| crystal | space group | method | rms band velocity at the Fermi level [×10⁵ m/s] |
|---|---|---|---|
| LaMgTl | P-62m | ML-r2SCAN | 3.17 |
| Ca1 La2 Rh4 Sb3 | P-4m2 | ML-r2SCAN | 3.28 |
| YNiAg | P63/mmc | ML-r2SCAN | 4.83 |
| Na3Mn4Nb3Te9S3 | I4mm | ML-r²SCAN+rVV10 | 2.93 |
| Au6 Fe1 In1 | C2/m | ML-r2SCAN | 6.77 |
| Al3 Cu6 Mo2 | C2/m | ML-r2SCAN | 4.63 |
| Ca3TaNbCu3O12 | F-43m | ML-r2SCAN | 1.71 |
| As2 O1 Ti6 | C2/m | ML-r2SCAN | 2.46 |
| Al1 Au3 Zn1 | Cmcm | ML-r2SCAN | 11.9 |
| Co1 Mn2 Ni8 | C2/m | ML-r2SCAN | 3.30 |
| Ge4 Ir1 Pt3 Sr2 | P-4m2 | ML-r2SCAN | 5.85 |
| Y6Al3Zn | P21/m | ML-r2SCAN | 1.86 |
| Ca5 Ga2 | C2/c | ML-r2SCAN | 2.34 |
| Al1 Au3 Ge3 Ni1 | R3 | ML-r2SCAN | 5.69 |
| Cu2 Ga2 Ni3 | C2/m | ML-r2SCAN | 5.44 |
| Al1 Ga1 Hf1 Zn1 | Pmmm | ML-r2SCAN | 9.8 |
| Al1 In7 Mg6 Zn4 | P-6m2 | ML-r2SCAN | 9.8 |
| Ca3Pd6In2 | Im-3m | ML-r2SCAN | 5.07 |
| In1 Pt1 Rh6 | C2/m | ML-r2SCAN | 2.38 |
| As1 Cu2 Ir9 | P4/mmm | ML-r2SCAN | 3.49 |
| FrHPo | Amm2 | ML-r²SCAN+rVV10 | 8.4 |
| Rh2Sn2S3 | C2/c | ML-r²SCAN+rVV10 | 2.69 |
| Cu4 Pd2 Pt1 | P-1 | ML-r2SCAN | 6.08 |
| Al1 Ta5 W4 | P4/mmm | ML-r2SCAN | 4.92 |
| Co6 S8 Sn1 | R-3 | ML-r2SCAN | 1.72 |
| Sb3 Se1 Zr5 | P6_3/mcm | ML-r2SCAN | 3.36 |
| Ga4 Ru1 Zn3 | P4/mmm | ML-r2SCAN | 8.5 |
| Zr8Ru3Zn | P422 | ML-r2SCAN | 1.85 |
| Hf1 In2 N2 Ti3 | P3m1 | ML-r2SCAN | 3.40 |
| Ba2 Zn7 | R-3m | ML-r2SCAN | 4.52 |
| C1 Ga2 Ru1 Ti4 V2 | P-42m | ML-r2SCAN | 2.11 |
| Dy9Sc3Mo2Pd2 | I4/mmm | ML-r2SCAN | 2.12 |